Machine-learning estimates, not calculations

compound  space group  case  method  result
4H-SiC  P63mc  Ga atom occupying a Si site next to substitutional Zn on the C sublattice  surrogate HSE06  binding energy (positive if they attract) (Ga_Si(-1) + Zn_C(-2) → Ga_Si–Zn_C(-3)) -1.46 eV
wurtzite GaN  -  As at a site normally held by N paired with As on the Ga sublattice at nearest-neighbour distance  ML-estimated HSE06  energy gain upon As_Ga(0) + As_N(0) → As_Ga–As_N(0) 0.79 eV
wurtzite AlN  -  S_N-C_i pair  surrogate HSE06  energy gain upon S_N(+1) + C_i(-1) → S_N–C_i(0) 0.98 eV
h-BN  P63/mmc  Sn on B's site next to interstitial F  estimated HSE06  binding energy associated with Sn_B(+1) + F_i(-1) → Sn_B–F_i(0) 2.32 eV
monoclinic HfO2  -  complex of a B_Hf substitution and a W atom occupying a Hf site  ML-predicted HSE06  stabilization energy of the pair in B_Hf(-1) + W_Hf(+1) → B_Hf–W_Hf(0) 0.67 eV
2H-WSe2  -  nearest-neighbour configuration of a single Al atom replacing W and F occupying one Se site  ML-predicted HSE06  binding energy (positive if they attract) (Al_W(-2) + F_Se(+1) → Al_W–F_Se(-1)) 1.86 eV
hexagonal La2O3  P-3m1  O_i defect directly beside interstitial Fe  estimated HSE06  stabilization energy of the pair in Fe_i(+2) + O_i(0) → Fe_i–O_i(+2) 0.31 eV
tungstenite (WS2)  P63/mmc  Be_W substitutional defect adjacent to a single Te atom replacing S  estimated HSE06  binding energy, neutral complex from neutral partners 1.02 eV
cubic Y2O3  -  P_O-N_i pair  estimated HSE06  neutral complex dissociation energy 2.23 eV
β-Si3N4  -  Na_Si substitutional defect directly beside Ga on the Si sublattice  ML-HSE06  reaction energy gain for Ga_Si(-1) + Na_Si(0) → Ga_Si–Na_Si(-1) 0.33 eV
zinc-blende GaP  -  Re on the Ga sublattice with a single F interstitial as its nearest neighbour  ML-predicted HSE06  pair binding energy (Re_Ga(+2) + F_i(-1) → Re_Ga–F_i(+1)) 1 eV
m-ZrO2  -  Ba at a Zr site next to La in place of one Zr atom  estimated HSE06  association energy for Ba_Zr(-2) + La_Zr(-1) → Ba_Zr–La_Zr(-3) -0.09 eV
Hf0.5Zr0.5O2 in hafnia's polar orthorhombic form, with Hf and Zr in alternate (001) planes  -  Be on Zr's site next to Ta on Hf's site  ML-predicted HSE06  defect-pair binding energy for Be_Zr(-2) + Ta_Hf(0) → Be_Zr–Ta_Hf(-2) 0.21 eV
alpha-Al2O3  R-3c  nearest-neighbour configuration of the Ti-on-Al substitution and the F_i defect  estimated HSE06  fixed-charge binding energy (q = +2) -0.22 eV
wurtzite ZnO  -  complex of sodium substituting for zinc and tantalum in place of one zinc atom  ML-estimated HSE06  energy gain upon Na_Zn(-1) + Ta_Zn(+2) → Na_Zn–Ta_Zn(+1) 1.06 eV
sphalerite ZnTe  -  Na_Zn-Te_Zn pair  surrogate HSE06  association energy for Na_Zn(-1) + Te_Zn(-1) → Na_Zn–Te_Zn(-2) -0.15 eV